Predictions of a model fitted to DFT for possibly hypothetical materials.

ML-HSE06+D3 gives Mg<sub>2</sub>AsI (I-42d, tetragonal) a predicted band gap of 2.73 eV. ML-HSE predicts that Lu4C2SBrI (P63mc) has a predicted band gap of 0.93 eV.